Estimates for ideal, clean interfaces

crystal & functional & remark & work of separation per unit area [J m⁻²] \\
\hline
hexagonal La(0001)/cubic Ir(110) & ML-predicted r²SCAN+rVV10 & - & 4.8 \\
trigonal Ni$_{2}$In$_{3}$(0001)/orthorhombic HfSi(001) & ML-predicted r²SCAN+rVV10 & - & 2.2 \\
rhombohedral Ge$_{4}$As$_{2}$Te$_{7}$(0001)/zircon-type CaCrO$_{4}$(100) & ML-predicted r²SCAN+rVV10 & - & 0.3 \\
hexagonal Ti$_{5}$Si$_{3}$(0001)/tetragonal MoO$_{2}$(100) & ML-predicted r²SCAN+rVV10 & - & 2.9 \\
R-3c Ga2O3(01-12) on Fm-3m K2S(110) & ML-predicted r²SCAN+rVV10 & - & 0.8 \\
hexagonal Re(10-11)/cubic Ar(110) & ML-predicted r²SCAN+rVV10 & this method failed a lab check: work of separation & 0.1 \\
I4/mmm TiAl3(001) on P212121 Ag2GeO3(001) & ML-predicted r²SCAN+rVV10 & this method failed a lab check: work of separation & 3 \\
Fm-3m Co2FeAl(100) on P63/mmc Nb2GaC(0001) & ML-predicted r²SCAN+rVV10 & - & 5.5 \\